Approximate values from a learned model for possibly hypothetical materials (not calculations)

Crystal, Theory, Remark, Electron injection barrier [eV]
monolayer α-In2Se3 (tetrahedral In down) on Ir(110), ML-r2SCAN+rVV10 with HSE06 band edges, this method failed a lab check, 0.11